Values estimated by a neural network for known or invented materials

(NH₄)₂MgF₄ in P2₁/c
functional: ML-HSE06
estimated band gap: 8.69 eV

Co₃In₂Sn₂ in Immm
functional: ML-HSE06
estimated band gap: 0.00 eV

Ac₆Si₂Te₃S in C2/m
functional: ML-HSE06
estimated band gap: 0.00 eV

RbAmTe2 in R-3m
functional: ML-HSE06
estimated band gap: 0.05 eV

BiTi₆Se₁₃Cl in P3
functional: ML-HSE06+D3
estimated band gap: 0.68 eV

BiCoAsO₆ in P312
functional: ML-HSE06
estimated band gap: 0.72 eV

C4H6N2O6 in P-1
functional: ML-HSE06
estimated band gap: 4.68 eV

Ti₁₂Nb₂VN₆O₃ in I4mm
functional: ML-HSE06
estimated band gap: 0.00 eV